the (1 3 0) gallium sesquisulfide surface (Cmc2₁) (from the bulk band edges) was studied in ML-r2SCAN meta-GGA, where its ionization energy equals 6.57 eV.
Within ML-r2SCAN+rVV10, the (0001) Y₄As₂O₃ surface (P3̄m1) (from the bulk band edges) is found to have an ionization energy of 3.89 eV.
the (0 0 1) La(SeS₃)Br surface (Pnma) (from the bulk band edges) was studied in ML-HSE06 hybrid DFT, where its ionization energy equals 6.70 eV.
Within ML-HSE06 hybrid DFT, the (1 0 0) CdBe₄Te₅ surface (I4̄m2) (from the bulk band edges) is found to have an ionization energy of 5.38 eV.
Within ML-r2SCAN meta-GGA, the (2 0 1̄) Sc₃BiS₂O₄ surface (C2) (from the bulk band edges) is found to have an ionization energy of 5.50 eV.
Within ML-HSE06 hybrid DFT, the (1 1 1) Hg₂SiO₄ surface (Fddd) (from the bulk band edges) is found to have an ionization energy of 7.09 eV.
the (1 0 1) InGa₃Se₅ surface (P1) (from the bulk band edges) was studied in ML-HSE06 hybrid DFT, where its ionization energy equals 5.98 eV.
the (1 0 4̄) In₃VO₇ surface (P2₁/c) (from the bulk band edges) was studied in ML-r2SCAN+U, where its ionization energy equals 7.31 eV.